Estimates, from a fitted model

In2SiMgSe6 has an ML-estimated band gap of 2.4 electronvolts.

Mg$_{0.4835}$Cd$_{0.4835}$Ga$_{0.022}$Cr$_{2}$Se$_{4}$ exhibits an ML-estimated energy gap of 1.52 eV.